Surrogate-model predictions

crystal; method; remark; work of separation [J/m²]
Co₂MnSi (111) [Fm-3m] on top of YAg (111) [Pm-3m]; ML-predicted r²SCAN+rVV10; -; 3.4
Ni₃S₂ (01-12) [R32] on top of CdS (110) [F-43m]; ML-predicted r²SCAN+rVV10; this method failed a lab check: work of separation; 1.12
DyH₂ (111) [Fm-3m] on top of YPtSb (110) [F-43m]; ML-predicted r²SCAN+rVV10; this method failed a lab check: work of separation; 1.71
Pm-3m AuZn(111) on Pm-3m TiRe(100); ML-predicted r²SCAN+rVV10; -; 3.54
Pmmn CrSBr(001) on P41212 TeO2(101); ML-predicted r²SCAN+rVV10; -; 0.2
Ba₂PdF₆ (100) [Cmce] on top of BiOI (001) [P4/nmm]; ML-predicted r²SCAN+rVV10; -; 0.12
Nb₂GaC (0001) [P6₃/mmc] on top of RbI (100) [Fm-3m]; ML-predicted r²SCAN+rVV10; this method failed a lab check: work of separation; 0.64
Cu₃Au (111) [Pm-3m] on top of Sr₂TiO₄ (001) [I4/mmm]; ML-predicted r²SCAN+rVV10; this method failed a lab check: work of separation; 0.87